Calculated results with some random noise added

- fluorite CeO2, O vacancy: approximate HSE06 (remark: a lower state of v_O(0) may be missing; a lower state of v_O(+1) may be missing) +1/0 thermodynamic level below the CBM 0.77 eV
- cubic Y2O3, Ca_Y-V_Y complex: approximate HSE06 (remark: Ca_Y–v_Y(+2) can rearrange into a lower defect; the host may rearrange around Ca_Y–v_Y(+2); the host may rearrange around Ca_Y–v_Y(+1)) charge transition level (+2/+1) below the conduction band minimum 5.13 eV
- β-Ga2O3, interstitial O atom in the first coordination shell of a single Ge atom replacing Ga: approximate HSE06 transition level below conduction band (+2/+1) 3.15 eV
- sinoite (Si2N2O), C on the N sublattice next to a single C atom replacing N: approximate HSE06 transition level below conduction band (-1/-2) 2.57 eV